Estimated by a model fitted to DFT

At the estimated r2SCAN+rVV10 level, Pt2Ge(10-10) on Ti9Se2(010) shows a work of separation of 3.24 J/m².
According to estimated r2SCAN+rVV10, HoHg(111) on BaI2(001) (remark: this method failed a lab check: work of separation) has a work of separation of 0.98 J/m².
According to estimated r2SCAN+rVV10, Nb3Te(111) on BaMg2P2(0001) (remark: this method failed a lab check: work of separation) has a work of separation of 2.45 J/m².
At the estimated r2SCAN+rVV10 level, TiN(100) on Mg2NF(001) (remark: this method failed a lab check: work of separation) shows a work of separation of 2.26 J/m².